Estimated by a model fitted to DFT

| Formula | Symmetry | Case | Method | Result |
|---|---|---|---|---|
| zinc-blende SiGe | F-43m | Al on Ge's site next to Sb on Si's site, an ordered alloy | ML-estimated HSE06 hybrid DFT | pairing energy for neutral pair from neutral constituents (isolated defects minus complex) 1.67 eV |
| AlN | - | C-Sn pair (C_i–Sn_Al) | ML-HSE06 hybrid DFT | pairing energy for Fermi energy at the conduction band edge (isolated defects minus complex) 0.3 eV |